Estimates from a network trained on simulations for materials that may not exist (not first-principles results).

- Nb₂O₃(SeO₃)₂ (P2₁/c), Oᵢ center: ML-DD-RSH-CAM (remark: further charges may be stable) transition level above valence band (+1/0) 2.35 eV
- Bi₂(SeO₃)₃ (bismuth(III) selenite) (P2₁/c), N_O center: ML-HSE06 (remark: further charges may be stable) transition level above valence band (+1/0) 0.97 eV
- AgBiSCl₂ (Cmcm), Ni_Ag center: ML-HSE06 (remark: further charges may be stable) transition level above valence band (+1/0) 1.02 eV
- K₉Ca₂In₇GeAs₁₀ (P1̄), Se_As center: ML-HSE06 (remark: further charges may be stable) transition level above valence band (+1/0) 1.05 eV